{"compound": "RbCaZr₂F₁₁", "space_group": "P1̄, #2", "system": "(011) surface, from the bulk band edges", "method": "ML-DFT-HSE06", "ionization energy [eV]": 10.7}
{"compound": "LiSi₂N₃", "space_group": "P6₁, #169", "method": "ML-DFT-r2SCAN", "bulk modulus [GPa]": 183}
{"compound": "La4Y2Cu3P3O6", "space_group": "Cmc21", "method": "ML-DFT-HSE06", "electronic permittivity": 7.8}
{"compound": "Al", "system": "Mn as a dilute alloying solute", "method": "ML-DFT-r2SCAN", "heat of solution from its element [eV]": -0.6}